Surrogate-model predictions

1. α-tin(II) oxide, F(O)–C(Sn) center: ML-predicted HSE (remark: shallow levels aren't counted) trap depth Ec − Et (3+/+) 0.5 eV
2. diamond-cubic germanium (Fd-3m, cubic), O(i)–Cl(Ge) center: ML-HSE (remark: shallow levels aren't counted) trap depth Ec − Et (2+/+) 0.63 eV
3. monoclinic HfO2 (P21/c), As on Hf's site next to Ca on Hf's site: ML-estimated HSE (remark: shallow levels aren't counted) trap depth Ec − Et (−/3−) 1.95 eV
4. molybdenite (moly disulfide) (P6_3/mmc, hexagonal), O(i)–V(S) center: ML-HSE (remark: shallow levels aren't counted) trap depth Ec − Et (0/−) 0.53 eV
5. α-quartz SiO2 (P3221), Ge on Si's site next to Re on Si's site: ML-estimated HSE (remark: shallow levels aren't counted) trap depth Ec − Et (+/0) 3.56 eV
6. zinc-blende ZnSe (F-43m, cubic), Fe(i)–Cr(i) center: surrogate HSE (remark: shallow levels aren't counted) trap depth Ec − Et (+/0) 0.75 eV
7. antiferrodistortive strontium titanium trioxide, Sb(Sr)–Ag(Sr) center: estimated HSE (remark: shallow levels aren't counted) trap depth Ec − Et (2+/0) 1.48 eV
8. quartz-type germanium(IV) oxide, W(Ge)–Sb(Ge) center: ML-predicted HSE (remark: shallow levels aren't counted) trap depth Ec − Et (3+/2+) 3.31 eV